Estimates for ideal, clean interfaces

{"compound": "CoAl(110) on TiSi-ended Ti5Si3(10−11) (Mn5Si3 structure)", "method": "ML-estimated r²SCAN+rVV10", "remark": "this method has passed no lab check, and failed one on pairs that react", "work of separation [J/m²]": 3.44}
{"compound": "V3Sb(111) with a Ti2InN(0001) overlayer", "method": "ML-estimated r²SCAN+rVV10", "work of separation [J/m²]": 4.17}